Estimates, from a fitted model

# ML-estimated band gap [eV]; ML-estimated melting point [K]
monoclinic Gd₂Ag₂Sb₂S₉ (C2/m), 1.5 1122
BPSe₄, 2.2 751
C₆Gd₁.₂I₁₇Pr₁₀.₈, 1.3 1230
SrHgAs2S7, 2.3 858
CsSbW3S8, 1.3 1272
orthorhombic Cs₀.₈Rb₃.₂Sn₃PbI₁₂ (Pnma), 1.4 675
TeAsBr, 1.5 568
RbHgBiSe3, 1.4 878
Zn₂SiSe₄, 3.0 1315
orthorhombic BaZrS₀.₄Se₂.₆ (Pnma), 1.3 1662
LaDy₀.₂₅Tb₀.₇₅O₃, 5.1 2405
Rb₂Sn₀.₉₇Ge₀.₀₃S₃, 2.8 951
monoclinic Ca₂O₆SbY (P2₁/c), 4.2 2398
Pr2Ni2Se2O3, 1.0 1747
WSe₀.₇S₁.₃, 1.9 1620
Sr₁.₉₆Ca₀.₀₄NiMoO₆, 2.1 2022